Approximate values from a learned model for materials that may not exist:

[ML-r²SCAN+rVV10] 1L SnS/Bi (0001): unrelaxed W_sep = 0.38 J/m^2
[ML-r²SCAN+rVV10 with HSE06 band edges] Ba2ZnAs2 (010)/TaON (100) heterojunction: valence band lineup (film measured from the substrate) = 2.65 eV
[ML-DFT-r2SCAN] a-Si0.96B0.04O1.98 (remark: a learned potential made the glass): total dielectric constant (electronic + ionic) = 3.73
[ML-DFT-r2SCAN] RhTe/SiGe (110) contact: interfacial energy = -0.22 J/m^2
[ML-DFT-r2SCAN] Hf2Mg2In2CuIr (space group Fmm2, orthorhombic), (1 0 0)-oriented surface: electron work function = 4.03 eV
[ML-r²SCAN with HSE06 band edges] PdSn/Si (100) contact, with Bi segregation (remark: this method failed a lab check): n-type barrier height = 0.52 eV
[ML-DFT-r2SCAN] Ca2DyVO6 (space group P2_1/c, monoclinic), (0 0 1)-oriented surface: surface energy γ = 1.01 J/m^2
[ML-DFT-r2SCAN] Mn6Ga5Al (space group Cmmm), Al and Ga on each other's sites, charge: 0: formation energy of a close antisite pair = 0.06 eV
[ML-DFT-r2SCAN] Ca3W/Al2O3 (remark: a learned potential made the glass): rigid work of separation = 2.81 J/m^2
[ML-DFT-r2SCAN] amorphous Ir46Ti38Ca16 oxynitride with 41% N (remark: a learned potential made the glass): total dielectric constant (electronic + ionic) = 24.6
[an ML model of a dielectric-dependent hybrid + spin-orbit coupling] β-Al0.75In0.5Ga0.75O3/β-AlGaO3 heterojunction, strained to β-Al1.25In0.25Ga0.5O3 (−201) (remark: this method failed a lab check): conduction band lineup (second layer measured from the first layer) = 0.71 eV
[ML-HSE06, on the structure from r²SCAN+rVV10] Ra3SiO5 (space group I4/mcm): ε∞ (HSE06) = 3.48